{"compound": "PdNi₃In₄Sc₈", "space_group": "No. 74", "method": "ML-r2SCAN meta-GGA", "modulus of rigidity (G) [GPa]": 38.8}
{"compound": "Ag₆CoSc₉Mg", "space_group": "No. 38", "method": "ML-r2SCAN meta-GGA", "modulus of rigidity (G) [GPa]": 28.4}
{"compound": "Cd₃Zn₃LiGe₂As₉", "space_group": "No. 2", "method": "ML-r2SCAN meta-GGA", "modulus of rigidity (G) [GPa]": 29.6}
{"compound": "Ga₂ZnS₄", "space_group": "No. 82", "method": "ML-r2SCAN meta-GGA", "modulus of rigidity (G) [GPa]": 31.3}